Formula  Symmetry  System  Theory  Remark  Result
non-crystalline Al-Hf-Zr-O-N (cation ratio Al:Hf:Zr = 44:31:25, N/(N+O) = 0.38)  -  -  ML-r²SCAN+rVV10  a learned potential made the glass  tensile modulus 160 GPa
non-crystalline Si-Al-O-N (cation ratio Si:Al = 80:20, N/(N+O) = 0.4)  -  -  ML-r²SCAN+rVV10  a learned potential made the glass  mass density (ρ) 2.76 g/cm3
fcc Cu(110) on top of orthorhombic AlGaN₂(100) [wurtzite (11-20)]  -  -  ML-r²SCAN+rVV10  this method failed a lab check  work per unit area to separate the interface into two free surfaces 1.96 J/m^2
Cs₂SnTe₃  #14  -  ML-r²SCAN+rVV10  -  shear modulus G 4.66 GPa
C₁₅H₁₄O₅Tc  #64  -  ML-r²SCAN+rVV10  -  hole effective mass mp* 15.6 m0
amorphous HfO₂ with a largely disordered Pb₃Al overlayer  -  -  ML-r2SCAN  a learned potential made the glass; this method failed a lab check  effective workfunction Φ_eff 3.82 eV
(0001) Ca₈Ce₂Te₉ surface  #166  -  ML-r2SCAN  -  E_surf 0.63 J/m^2
LiSiH  P21/m  -  ML-r²SCAN+rVV10  -  predicted band gap 0.57 eV
tetragonal Hf₃Ge₂(111)/tetragonal CuAlS₂(101) stack  -  -  ML-r²SCAN+rVV10 with HSE06 band edges  this method failed a lab check  φBn 1.41 eV
W(110) bonded to CaZrO₃(001)  -  -  ML-r²SCAN+rVV10 with HSE06 band edges  -  φBn 1.39 eV
Be2Co2RuAgSn2  R3m  -  ML-r2SCAN  -  predicted band gap 0.00 eV
RbIr(PO₄)₂  #99  -  ML-r2SCAN  -  plasma frequency ωp 0.76 eV
non-crystalline Si-B-O-N (cation ratio Si:B = 59:41, N/(N+O) = 0.39)  -  -  ML-r²SCAN+rVV10  a learned potential made the glass  tensile modulus 97 GPa
ordered Ga₀.₇₅Al₀.₂₅P  #121  Pd_{Al}  an ML model of the study of a defect (r²SCAN, against HSE06's band edges)  further charges may be stable  formation energy of the defect with the Fermi level at mid-gap, under growth conditions that favour it 2.08 eV
BaAg₄Zn₁₂  #229  -  ML-HSE06  -  predicted band gap 0.00 eV
Ni5SiSb  P4/mmm  -  ML-r2SCAN  -  formation enthalpy -0.26 eV per atom
In₀.₀₆₂₅Al₀.₆₂₅Ga₀.₃₁₂₅N/Zn₀.₇₅Mg₀.₂₅O, pseudomorphic on Al₀.₈₁₂₅Ga₀.₁₈₇₅N(0001)  -  -  ML-HSE06+SOC  this method failed a lab check  valence band step from Mg₀.₂₅Zn₀.₇₅O to In₀.₀₆₂₅Al₀.₆₂₅Ga₀.₃₁₂₅N -0.27 eV
ZnInTeAu  P4/mmm  -  ML-r2SCAN  -  bulk modulus K 58 GPa
Pb₀.₅Ba₀.₅TiO₃/KNb₀.₅Ta₀.₅O₃, pseudomorphic on KTa₀.₅Nb₀.₅O₃(001)  -  -  an ML model of a dielectric-dependent hybrid+SOC  this method failed a lab check  conduction band step from Ba₀.₅Pb₀.₅TiO₃ to KTa₀.₅Nb₀.₅O₃ -0.13 eV
Sn in an hcp Co matrix (T = 600 K)  -  -  ML-r2SCAN  -  free energy change per solute atom on segregation from the bulk to grain boundaries -0.56 eV
CuCrO₃  #14  neutral V_{O}, O-rich chemical potentials  ML-r2SCAN  -  formation energy 2.38 eV
ferroelectric orthorhombic HfO₂(110) on top of orthorhombic ScAlN₂(010) [wurtzite (10-10)]  -  -  ML-r²SCAN+rVV10 with HSE06 band edges  -  valence band step from ScAlN₂ to HfO₂ -1.90 eV
TaNb₂Co₄Te₅C₄  #44  -  ML-HSE06  -  predicted band gap 0.00 eV
Y₂₁Nb₃In₇Ni₄Rh  #2  -  ML-r²SCAN+rVV10  -  shear modulus G 31.2 GPa